Estimates, from a fitted model

Table. ML-estimated C12 [GPa].
Se0.94Te0.06 = 7.4
Co0.99Pt0.01 = 160
Mg0.94Cu0.06SiO3 = 100
BaIrCl6 = 14
La3Fe29Si4B10 = 100
Na3Tl2F9 = 35
CaO0.92F0.08 = 58
MnS5P = 19
SiAg2Te3 = 30
LiPdCdF7 = 27
Cu0.16Co2.84O4 = 170
Cr1.91Au3.09 = 120
GdFe2B2C = 100
GaAu3 = 120
Ir0.58Co0.42O2 = 180
Ti0.26Ni1.74 = 150